Estimates, from a fitted model

Columns: ML-estimated hardness [GPa]; ML-estimated volume per atom [Å³ per atom]; ML-estimated enthalpy of formation from the elements [eV atom⁻¹]; ML-estimated bulk modulus B [gigapascals]
K2SrGeO4, 3.00 16.64 -2.4 55
Fe2.66Rh5Si0.8Ge1.2, 5.9 13.33 -0.46 220
Ti0.81Fe0.19N (titanium iron nitride), 15.2 9.76 -1.5 250
LiB0.94Au0.06C, 11.1 8.28 -0.41 120
intermetallic Pr2Nb3Mo2, 3.06 21.2 0.00 100
SiCoZr, 11.9 14.81 -0.9 170
intermetallic Ta11Nb9V3W3, 5.1 17.46 -0.04 200
Na5Al3I14 (sodium aluminum iodide), 0.63 40.5 -1.1 10
Be2Pt5MgB2, 9.3 12.09 -0.55 220
intermetallic HgRh, 1.64 16.40 0.00 160
Y0.15Ho0.85Mn2Si2 (yttrium holmium manganese silicide), 6.1 15.98 -0.59 110
Zn0.83Fe0.17Cu0.01Ag1.99SnS4, 2.10 22.7 -0.48 56
Mn2.66Pt0.03Rh4.97P2, 5.6 13.45 -0.62 190
NiP2O4, 5.5 12.13 -1.9 64
Ti2Al0.86Sn0.14C (titanium aluminum tin carbide), 5.3 14.00 -0.75 140
N0.09O0.91, 0.88 14.82 0.13 10
rhombohedral PdCo0.98Ni0.02O2 (palladium cobalt nickel oxide) (No. 166), 10.4 10.36 -1.1 230
HoB6 (holmium boride), 23.0 9.71 -0.44 170
Li2V2CoSi2Ir, 7.9 12.29 -0.55 150
La2.42Ho0.58NbO7, 6.5 14.43 -3.6 120
HfPtWC3, 13.9 11.39 -0.34 290
Tl2SnSb2S6, 0.484 26.3 -0.40 25
AlP12 (aluminum phosphide), 5.3 21.0 -0.15 32
Nb3B (niobium boride), 14.4 14.84 -0.38 220